Output of a DFT surrogate for known or invented materials (not first-principles results)

intermetallic FeSn2 [P6_3/mmc] / ML-r2SCAN meta-GGA / plasma frequency 4.28 eV